Estimates, from a fitted model

# ML-estimated C_33 [GPa]; ML-estimated Debye temperature [K]; ML-estimated modulus of elasticity [GPa]
As0.6Bi0.4 (space group R-3m) is 51 191 61
SnS3 (space group P6_3/mmc) is 37.1 233 44
boron monoselenide (BSe) is 43.1 341 90
DySbO4 is 301 422 180
Sr(HSe)2 is 28.0 180 24
PrOs2N2 is 364 328 240
AgI0.5Cl0.5O4 is 49.1 191 26
HoNi2B2Ge is 261 396 190
dicobalt trioxide (Co2O3) is 372 619 290
Cl6Eu4S (space group P6_3mc) is 64 216 47
CeNi2P2C is 235 413 190